Neural-network predictions for real and hypothetical materials (not calculations)

ML-r2SCAN+rVV10 run on rhombohedral Bi (space group R-3m, #166), dilute In solute finished: dissolution energy from the elemental solute = 0.29 eV
ML-r2SCAN run on a-SiO2/a-HfO2 interface with GdO_x interlayer (remark: a learned potential made the glass; this method failed a lab check; the HfO2 is largely crystalline) finished: ΔV_T = -0.446 V
ML-r2SCAN with HSE06 band edges run on Pt3Zn/diamond(110) contact (remark: this method failed a lab check) finished: φ_Bn = 4.16 eV
ML-r2SCAN run on orthorhombic Sb3O4Br (space group Pnna, #52) finished: estimated band gap = 2.96 eV
ML-r2SCAN with hybrid band edges run on a-InO1.29N0.14/4H-SiC (remark: a learned potential made the glass; this method failed a lab check) finished: ΔE_c (In1O1.29N0.14 minus 4H-SiC) = -1.85 eV
ML-r2SCAN run on tantalum zirconium oxide glass (Ta0.63Zr0.37O2.315) (remark: a learned potential made the glass) finished: static dielectric constant ε_0 = 20.4
ML-r2SCAN+rVV10 run on tetragonal RbScSe4(001) (space group P4/nbm, #125) finished: ionization potential (IP) = 1.21 eV
ML-r2SCAN run on rhombohedral Sr4Ag3TeMo2Se3O4 (space group R-3m, #166) finished: formation enthalpy = -1.75 eV/atom
ML-r2SCAN run on Ir3Mg on a-HfO2, with 4.5 O/nm² at the interface (remark: a learned potential made the glass; this method failed a lab check) finished: effective work function = 4.67 eV
ML-r2SCAN+rVV10 run on W(110) on YSi(111) (CrB structure) (remark: this method failed a lab check) finished: work of separation = 3.42 J/m²
ML-r2SCAN+U run on monoclinic SrFe3O(PO4)3 (space group P2_1/m, #11), for T = 300 K finished: monoisotopic lattice thermal conductivity = 2.38 W/(m·K)
ML-HSE06 run on monoclinic YbScTl4Ag2Cl12 (space group Cc, #9) finished: estimated band gap = 1.82 eV
ML-r2SCAN run on trigonal La6Ta3Ni4Ag2Pt2 (space group P-3m1, #164) finished: compression modulus = 82 GPa
ML-r2SCAN+rVV10 run on triclinic C16H19NB2S (space group P-1, #2) finished: hole effective mass = 8.5 m_e
ML-r2SCAN run on tetragonal La2NiIr4P3 (space group P-4m2, #115) finished: plasma frequency = 2.38 eV
ML-r2SCAN with HSE06 band edges run on DyPS4 (space group I41/acd), Te on S's site, in the growth that favours it most (remark: further charges may be stable) finished: energy of defect formation with the Fermi level at the gap centre = 1.04 eV
ML-r2SCAN run on cubic FeNi4Cd (space group F-43m, #216) finished: electrical resistivity at 300 K = 6.8 μΩ cm
ML-DD-RSH-CAM with spin-orbit coupling run on monoclinic MgIn4GeTe8 (space group Cc, #9) finished: estimated band gap = 1.36 eV
ML-r2SCAN with HSE06 band edges run on orthorhombic CsTaB2O6 (space group Pmn2_1, #31), tungsten-for-tantalum substitution (WTa) (remark: further charges may be stable) finished: (+1/0) level relative to the valence band maximum = 3.86 eV
ML-r2SCAN with HSE06 band edges run on orthorhombic SrAg2SiS4 (space group I222, #23), boron-for-silicon substitution (BSi) (remark: further charges may be stable) finished: (0/-1) level relative to the valence band maximum = 0.02 eV
ML-r2SCAN run on amorphous SiO2/HfO2 with an oxide layer of 75% Ce and 25% Mo (remark: a learned potential made the glass; this method failed a lab check; the HfO2 is largely crystalline) finished: ΔV_T = -0.474 V
ML-HSE06 run on triclinic NH4B11O16(OH)2 (space group P1, #1) finished: optical dielectric constant = 2.37
ML-r2SCAN+rVV10 with HSE06 band edges run on trigonal La2O3(0001)/monoclinic Ga2O3(100) heterostructure finished: valence band offset E_v(La2O3) − E_v(Ga2O3) = 0.76 eV
ML-r2SCAN run on monoclinic Sr8Pd2Ga(130) (space group Cc, #9) finished: E_surf = 0.45 J/m²